# Machine-learning estimates

## SmAu2Al2 in #129
ML-r2SCAN meta-GGA results
ε2^inter(1.5 eV): 16.1

## SrZn4Au2 in #65
ML-r2SCAN meta-GGA results
ε2^inter(1.5 eV): 22.2